Estimates, from a fitted model

For each compound: ML-estimated heat conductivity [W/(cm K)]; ML-estimated heat of formation [eV/atom]; ML-estimated highest zone-center phonon frequency [cm⁻¹]
La3Fe5O12 0.0432, -2.56, 730
MgAs2Sn 0.056, -0.37, 300
cubic Yb2Zr2O7 (Fd-3m) 0.0251, -3.76, 750
Bi4Ge2HgO11 0.0113, -1.42, 820
Au5BaF3O7 0.0224, -0.90, 740
TmSbPt 0.0301, -1.27, 170
Tb3FeO6 0.0394, -3.34, 660
Ba0.09Sr0.91F2 0.0439, -4.23, 310